C₂₈H₂₄Ir₆ (P1, #1); ML-r²SCAN+rVV10 shifted to the HSE06 gap; refractive index at long wavelengths 2.35
NaLi₃Sc₄Mo₁₂O₃₂ (P1̄, #2); ML-r²SCAN+U; longitudinal sound speed 6.41 km/s
K2TeO3 (P21/c); ML-r²SCAN+rVV10 shifted to the HSE06 gap; refractive index at long wavelengths 1.74
Mo3CrNi4 (I4/mmm); ML-DFT-r2SCAN; largest spin moment within a sphere 2.05 μB